# Surrogate-model predictions for possibly hypothetical materials

We ran ML-DD-RSH-CAM on a F_Se center in ScSe2 (space group C2/m, #12) (remark: further charges may be stable) and found that its (+1/0) CTL above the VBM is 0.89 eV.
When ZrCu4Ag (space group F-43m, #216) is calculated with ML-r2SCAN, the bulk modulus is 154 GPa.
We ran ML-r2SCAN on Ba4ZnO5(0001) (space group P3m1, #156) and found that its ionization potential (IP) is 3.23 eV.
We ran ML-r2SCAN on AlCr/amorphous HfSiO4, with 2 O/nm² at the interface (remark: a learned potential made the glass) and found that its work of separation W_sep without relaxation is 1.40 J m-2.
When Y2NiGe6 (space group Cmmm, #65) is calculated with ML-r2SCAN, the estimated band gap E_g is 0.00 eV.
When Ca3Y6Hf5Ag4Sn3 (space group P6_3/mmc, #194) is calculated with ML-PBEsol, the bulk modulus is 67 GPa.
When SrLi8Cd4Sb2P8 (space group C2) is calculated with ML-r2SCAN and r2SCAN+rVV10, the static ε_r is 18.2.
We ran ML-r2SCAN+rVV10 on Rb6AgBeNb3Te12 (space group P-1) and found that its estimated band gap E_g is 1.19 eV.
When non-crystalline SiBaOxNy (Si:Ba = 70:30, O:N = 79:21) is calculated with ML-r2SCAN+rVV10 (remark: a learned potential made the glass), the tensile modulus is 70 GPa.
When Co9Cu21B3Pd7 (space group P-3m1, #164) is calculated with ML-r2SCAN+rVV10, the shear elastic modulus is 63 GPa.
We ran ML-r2SCAN+rVV10 on Sn3S5 (space group Cc, #9) and found that its effective mass of a hole (m*_h) is 1.27 m0.
When GaSb/AlP0.8125As0.1875 on GaP(001) is calculated with ML-HSE06+SOC (remark: this method failed a lab check), the valence band offset (GaSb relative to AlAs0.1875P0.8125) is 2.20 eV.
When BaCdAsF (space group P4/nmm) is calculated with ML-r2SCAN, the average linear thermal expansion coefficient at 300 K is 16.2 10⁻⁶/K.
We ran ML-HSE06 on interstitial P in Al8PAs7 (space group F-43m) (remark: further charges may be stable) and found that its (+1/0) CTL above the VBM is 0.84 eV.
We ran ML-r2SCAN on a dilute Co solute in Pd and found that its solution energy referenced to the solute's elemental chemical potential is -0.13 eV.
When ZnTe(110) on a TiC(100) substrate is calculated with ML-r2SCAN+rVV10 (remark: this method failed a lab check), the work per unit area to separate the interface into two free surfaces is 0.64 J m-2.
We ran ML-r2SCAN on HfAu on amorphous Al2O3 (remark: a learned potential made the glass; this method failed a lab check) and found that its effective work function is 3.88 eV.
We ran ML-r2SCAN on a V_O^0 center in EuZrSi2O7 (space group C2, #5) (at the O-rich extreme) and found that its defect formation energy is 6.00 eV.
When Y6AsP2Se3(1 0 -1) (space group C2/m, #12) is calculated with ML-r2SCAN+rVV10, the surface energy γ is 0.86 J m-2.
When Ti5Si4SnGe2 (space group C2/m, #12) is calculated with ML-r2SCAN, the plasma energy is 2.82 eV.
We ran ML-HSE06 on the (112) surface of Ca6MgCdSiO10 (space group Cmm2) (from the bulk band edges) and found that its ionization potential (IP) is 4.66 eV.
We ran ML-r2SCAN on a dilute Si solute in Fe (space group Im-3m, #229) and found that its solution energy referenced to the solute's elemental chemical potential is -1.07 eV.
We ran ML-r2SCAN on Pm2Ge2SbIrN2 (space group P4/nmm) and found that its bulk modulus is 111 GPa.
When Zn2S3O8 (space group I-4m2, #119) is calculated with ML-HSE06, on the structure from r2SCAN, the ε_∞ (HSE06) is 2.75.
When non-crystalline Ag0.25In0.07Se0.45S0.23 is calculated with ML-r2SCAN+rVV10 (remark: a learned potential made the glass), the material density is 5.48 g/cm3.
When a Te_Hg center in HgZnTe2 (space group Cm, #8) (growth conditions most conducive to defect formation) is calculated with ML-r2SCAN+rVV10 with HSE06 band edges (remark: further charges may be stable), the defect formation energy with E_F halfway between the VBM and CBM is 1.35 eV.
We ran ML-r2SCAN with HSE06 band edges on Ag vacancy in CaAgBiF6 (space group P42nm) (in the growth that favours it most) (remark: further charges may be stable) and found that its defect formation energy with E_F halfway between the VBM and CBM is -0.65 eV.
When CaSc3Pd8 (space group P-62c, #190) is calculated with ML-r2SCAN, the shear elastic modulus is 41.4 GPa.
We ran ML-r2SCAN on K2CaSnTe4 (space group I-42m, #121) and found that its r2SCAN-calculated ε_inf is 5.84.
We ran ML-r2SCAN with hybrid band edges on amorphous LaScTe3 in contact with Si (remark: a learned potential made the glass; this method failed a lab check) and found that its conduction band offset (LaScTe3 relative to Si) is 1.20 eV.
When Cs2Bi2V2WO12 (space group C2/c, #15) is calculated with ML-r2SCAN, the effective mass of a hole (m*_h) is 5.0 m0.
When Ga0.9375Al0.0625As/In0.0625Ga0.9375As0.75Sb0.25 on GaAs(110) is calculated with ML-HSE06+SOC (remark: this method failed a lab check), the valence band offset (Al0.0625Ga0.9375As relative to In0.0625Ga0.9375As0.75Sb0.25) is -0.48 eV.